Machine-learning estimates, not calculations

Compound  Functional  Remark  Interfacial work of separation [J m-2]
P63/mmc NiSb(10-10) on Fm-3m YB12(110)  ML-estimated r2SCAN+rVV10  -  2.1
film of V(111) (Im-3m) on TiB<sub>2</sub>(10-11) (P6/mmm)  ML-estimated r2SCAN+rVV10  -  4.6
film of CoSi<sub>2</sub>(110) (Fm-3m) on SrMg(110) (Pm-3m)  ML-estimated r2SCAN+rVV10  -  2.5
film of SrSn(010) (Cmcm) on TmTl(100) (Pm-3m)  ML-estimated r2SCAN+rVV10  -  1.3
F-43m AlP(100) on P-3m1 CaCd2Sb2(0001)  ML-estimated r2SCAN+rVV10  -  1.1
film of Rb<sub>2</sub>CaH<sub>4</sub>(001) (I4/mmm) on Ag<sub>2</sub>BaSnS<sub>4</sub>(001) (I222)  ML-estimated r2SCAN+rVV10  -  0.3
film of SrTiO<sub>3</sub>(100) (Pm-3m) on Si(111) (Fd-3m)  ML-estimated r2SCAN+rVV10  -  1.5
film of TbAs(100) (Fm-3m) on Ca<sub>2</sub>Si(011) (Pnma)  ML-estimated r2SCAN+rVV10  this method failed a lab check: work of separation  1.1
film of Pd<sub>3</sub>S(001) (Cmcm) on Sn(110) (I4<sub>1</sub>/amd)  ML-estimated r2SCAN+rVV10  -  2.6
film of SmRh(110) (Pm-3m) on Nb<sub>2</sub>Se(001) (C2/m)  ML-estimated r2SCAN+rVV10  -  1.9
Fm-3m Rh(100) on Cmce BaSiN2(010)  ML-estimated r2SCAN+rVV10  this method failed a lab check: work of separation  1
film of ZnAl<sub>2</sub>Te<sub>4</sub>(100) (I-4) on PrOI(001) (P4/nmm)  ML-estimated r2SCAN+rVV10  -  0.2